ML-DFT-HSE06 predicts that K2Na3Ga6SiP11(100) (space group I41md, #109) (from the bulk band edges) has an ionization energy of 4.34 eV. ML-r2SCAN+rVV10 with HSE06 band edges gives single-layer BiOBr in contact with Tl(0001) (remark: this method failed a lab check) an electron barrier of -0.52 eV. ML-r2SCAN+rVV10 with HSE06 band edges predicts that an Al(110) [Fm-3m] contact on Pr4O4S3(100) [Amm2] (remark: this method failed a lab check; 4f levels left out) has an electron barrier of 0.75 eV. ML-DFT-r2SCAN gives La15Y3Ti6Ge10C2 (space group P21/m, #11) a plasma frequency of 1.14 eV. ML-r2SCANh predicts that Mg16NAg15 (space group Fmm2) has a predicted band gap of 0.00 eV. ML-DFT-r2SCAN predicts that Pb2PtO6(101) (space group P42/mnm, #136) has a surface energy of 1.11 J/m2. ML-r2SCAN+rVV10 predicts that NdSb(100) [Fm-3m]/TaIr3(100) [Pm-3m] (remark: this method failed a lab check) has a work of separation of 3.02 J/m². ML-DFT-r2SCAN gives the neutral O vacancy in pyrochlore dysprosium stannate (under oxygen-rich conditions) a formation energy of 4.58 eV. ML-DFT-HSE06 predicts that Na4UO5(101) (space group I4/m, #87) (from the bulk band edges) has an ionization energy of 5.22 eV. ML-DFT-r2SCAN gives RhSn2 on 3C-SiC(001) an interface energy of 1.48 J/m². ML-DFT-r2SCAN predicts that fergusonite terbium niobate has a static dielectric constant of 19.6. ML-DFT-HSE06 predicts that Ca2Se3 (space group Pnna, #52) has a predicted band gap of 1.76 eV. ML-HSE06 + spin-orbit coupling gives the InxAl1−xAs (x = 0.875)/GaSb heterojunction, pseudomorphic on InP(001) (remark: this method failed a lab check) a hole barrier from the first layer into the second of -0.80 eV. ML-DFT-r2SCAN predicts that InAl(BO3)2 (space group R-3, #148) (at T = 300 K) has an isotopically pure lattice thermal conductivity of 19.2 W/(m K). ML-DFT-HSE06 predicts that Rb vacancy in Rb2CeUTe4 (space group P2/m) (remark: further charges may be stable) has a transition level above valence band (+1/0) of 0.09 eV. ML-DFT-r2SCAN gives Hf6Pb3C4(10-12) (space group P63/mmc, #194) a surface energy of 1.60 J/m2. ML-DFT-r2SCAN gives a LaIr2/CdSe(10-10) Schottky contact an interface energy of -0.26 J/m². ML-HSE06 + spin-orbit coupling predicts that Al0.125Ga0.875As/GaAs0.9375P0.0625 on GaAs(110) (remark: this method failed a lab check) has a hole barrier from the first layer into the second of -0.05 eV. ML-r2SCAN+rVV10 with HSE06 band edges predicts that Nb(110) on TeO2(101) (paratellurite structure) has an electron barrier of 1.68 eV. an ML model of a dielectric-dependent hybrid + spin-orbit coupling gives LaAl0.25Sc0.75O3/BaZr0.5Ti0.5O3 on BaSn0.5Ge0.5O3(001) (remark: this method failed a lab check) a hole barrier from the first layer into the second of 0.13 eV. ML-DFT-r2SCAN predicts that the (010) surface of Sr3Ni (space group Pnma) has a work function of 2.47 eV. ML-DFT-PBEsol predicts that NbPd6Zn (space group P4/mmm, #123) has a predicted band gap of 0.00 eV. ML-DFT-r2SCAN gives La2Pd4CuP3 (space group P-4m2, #115) a formation energy of -0.98 eV/atom. ML-DFT-r2SCAN predicts that the crystalline HfTiN2/a-ZrO2 interface (remark: a learned potential made the glass) has a unrelaxed work of separation of 2.58 J/m². ML-r2SCAN and HSE06 gives scandium sulfate (space group R-3, #148) a static dielectric constant of 7.1. ML-HSE06 + spin-orbit coupling gives the ZnxCd1−xSe (x = 0.875)/Zn0.8125Cd0.0625Mg0.125Se heterojunction, pseudomorphic on GaAs(001) (remark: this method failed a lab check) a hole barrier from the first layer into the second of 0.10 eV. ML-r2SCAN+rVV10 predicts that Na12Sn12Ge3Sb4Se12 (space group P422) has a shear modulus of 22.1 GPa. ML-r2SCAN with HSE06 band edges gives a NbAu2/InGaP2(001) Schottky contact (remark: this method failed a lab check) an electron barrier of 0.85 eV. ML-DD-RSH-CAM gives a Mn-on-Mg substitution in Ag2MgSnS4 (space group I-4, #82) (remark: further charges may be stable) a transition level above valence band (+1/0) of 0.17 eV. ML-DFT-r2SCAN predicts that Ba4Rb3 (space group I-43d, #220) has a formation energy of 0.01 eV/atom. ML-DFT-HSE06 gives CaZnO2 (space group Cm, #8) an electronic permittivity of 3.31. ML-r2SCAN+rVV10 gives Fr2MgTe2 (space group C2, #5) a bulk modulus of 14.0 GPa.